Formula	Space group	Method	Static dielectric constant κ
Sr<sub>3</sub>FeScO<sub>6</sub>	R-3c	ML-r2SCAN+U and HSE06	16.3
CsMnGaF<sub>6</sub>	Imma	ML-r2SCAN+U and HSE06	8.6
Sc<sub>3</sub>FeO<sub>6</sub>	Cmc2<sub>1</sub>	ML-r2SCAN+U and HSE06	18.1
Cs<sub>8</sub>Ba<sub>3</sub>Bi<sub>4</sub>As<sub>2</sub>	P1	ML-r2SCAN and r2SCAN+rVV10	13.3
NaLaS<sub>2</sub> (sodium lanthanum sulfide)	R-3m	ML-r²SCAN	14.1
NaScS<sub>2</sub>	I-42d	ML-r²SCAN	7.1
SnNd₆O₄(PO₄)₄	P1̄, No. 2	ML-HSE	15.7
Sc<sub>2</sub>GeI<sub>2</sub>	P-3m1	ML-r2SCAN and r2SCAN+rVV10	21.7
RaTh<sub>3</sub>O<sub>4</sub>F<sub>6</sub>	Fm-3m	ML-r²SCAN	14.1
FeTi<sub>4</sub>(AsO<sub>4</sub>)<sub>6</sub>	P-1	ML-r2SCAN+U and HSE06	12.9
Li<sub>2</sub>SiSe<sub>3</sub>	Cc	ML-r2SCAN and r2SCAN+rVV10	7.3
GaVO<sub>4</sub> (gallium vanadate)	Pc	ML-r2SCAN and HSE06	4.97